## InNbHf2Ba4O12 (P4mm, No. 99)
ML-r²SCAN results
volume: 15 Å3/atom